Estimates, from a fitted model

# ML-estimated direct gap [eV]; ML-estimated heat conductivity [W m⁻¹ K⁻¹]; ML-estimated Debye temperature θ_D [K]; ML-estimated band gap [electron volts]; ML-estimated highest Γ-point phonon frequency [THz]
ScSnSe3, 1.54, 1.61, 202, 1.1, 8.55
Sn0.95Bi0.05Se, 0.82, 1.13, 191, 0.74, 4.72
NaBi3O5 (Pnnm, No. 58), 3.08, 1.41, 218, 2.7, 18.9
TaAg3Se4, 2.59, 0.97, 141, 2.3, 7.83
CuPdSeO6, 1.61, 5.4, 372, 1.6, 23.4
ZrAg2S3, 1.76, 0.500, 199, 1.5, 10.4
LiGd4CrMo2O14, 2.74, 1.71, 406, 2.5, 25.9
Ce0.38Nd0.62O1.925, 3.29, 5.8, 426, 3.1, 17.0